Calculated results with some random noise added

| formula | symmetry | case | functional | binding energy (neutral defects, > 0 is attractive) [eV] |
|---|---|---|---|---|
| HfO2 | Pca21 | Al on Hf's site next to F on O's site | approximate HSE | 5.2 |